# A fitted model's guesses for real and hypothetical materials (not first-principles results)

Calculations on Cu2Mg2B2SO10 (Cm) with ML-r²SCAN yield an electron Fröhlich parameter αe of 8.2.
With ML-r²SCAN, we obtain for erbium vanadate (P2/c) an electron Fröhlich parameter αe of 4.0.
With ML-r²SCAN, we obtain for CaYCuTe2Se (Cmcm) an electron Fröhlich parameter αe of 1.13.
Calculations on K2ZrS3 (P21/m) with ML-r2SCAN+rVV10 and r2SCAN yield an electron Fröhlich parameter αe of 3.33.
Calculations on SrZnMo2O8 (I-4m2) with ML-r²SCAN yield an electron Fröhlich parameter αe of 4.4.
With ML-r²SCAN, we obtain for Mo4SrO9 (P21/c) an electron Fröhlich parameter αe of 3.28.
Calculations on CaMg7Cr4O20 (C2/m) with ML-r²SCAN yield an electron Fröhlich parameter αe of 7.9.
With ML-r²SCAN, we obtain for KCaB7C3 (Pnnm) an electron Fröhlich parameter αe of 0.64.